Machine-learning estimates, not calculations

Calculations on cubic HoNiSb(110) deposited on hexagonal MoTe2(0001) with ML-predicted r²SCAN+rVV10 yield a work of interfacial separation of 0.77 J m-2.
With ML-predicted r²SCAN+rVV10, we obtain for tetragonal NbPd3(001) deposited on cubic GaAs(100) (remark: this method failed a lab check: work of separation) a work of interfacial separation of 2.96 J m-2.
With ML-predicted r²SCAN+rVV10, we obtain for P4/mmm PdHg(101) on F-43m NdPdBi(110) (remark: this method failed a lab check: work of separation) a work of interfacial separation of 1.77 J m-2.
With ML-predicted r²SCAN+rVV10, we obtain for cubic ZrIr3(111) deposited on orthorhombic PbBr2(001) (remark: this method failed a lab check: work of separation) a work of interfacial separation of 1.3 J m-2.
Calculations on rhombohedral HgIn(01-12) deposited on rhombohedral KTbS2(10-14) with ML-predicted r²SCAN+rVV10 (remark: this method failed a lab check: work of separation) yield a work of interfacial separation of 0.63 J m-2.
With ML-predicted r²SCAN+rVV10, we obtain for rhombohedral PdCoO2(0001) deposited on rhombohedral MgPSe3(0001) (remark: this method failed a lab check: work of separation) a work of interfacial separation of 2.28 J m-2.
With ML-predicted r²SCAN+rVV10, we obtain for the Rh(111)–WSi-terminated W5Si3(110) (W5Si3 type) interface (remark: this method has passed no lab check, and failed one on pairs that react) a work of separation (WoS) of 5.23 J m-2.
Calculations on cubic Pb(100) deposited on rhombohedral Al2O3(0001) with ML-predicted r²SCAN+rVV10 (remark: this method failed a lab check: work of separation) yield a work of interfacial separation of 0.83 J m-2.
With ML-predicted r²SCAN+rVV10, we obtain for P63/mmc Re(10-11) on I41/a SrMoO4(101) (remark: this method failed a lab check: work of separation) a work of interfacial separation of 0.88 J m-2.
Calculations on tetragonal CaHBr(001) deposited on tetragonal Cu2ZnSnSe4(100) with ML-predicted r²SCAN+rVV10 yield a work of interfacial separation of 0.23 J m-2.
With ML-predicted r²SCAN+rVV10, we obtain for the Ce(001)–Ta3N5(110) (pseudobrookite type) interface (remark: this method failed its lab check) a work of separation (WoS) of 2.47 J m-2.
Calculations on tetragonal VNi3(112) deposited on cubic NdB6(111) with ML-predicted r²SCAN+rVV10 yield a work of interfacial separation of 3.24 J m-2.
Calculations on cubic InP(110) deposited on orthorhombic Sr3GeO(100) with ML-predicted r²SCAN+rVV10 yield a work of interfacial separation of 1.22 J m-2.
With ML-predicted r²SCAN+rVV10, we obtain for hexagonal YSi2(10-10) deposited on rhombohedral BiI3(01-12) (remark: this method failed a lab check: work of separation) a work of interfacial separation of 0.46 J m-2.
With ML-predicted r²SCAN+rVV10, we obtain for Pd(111) on Y2Si2O7(110) (thortveitite structure) (remark: this method failed a lab check: a work of adhesion's change between two substrates) a work of separation (WoS) of 1.1 J m-2.
With ML-predicted r²SCAN+rVV10, we obtain for Cmcm ScSi(010) on R-3c GaBO3(10-11) (remark: this method failed a lab check: work of separation) a work of interfacial separation of 1.67 J m-2.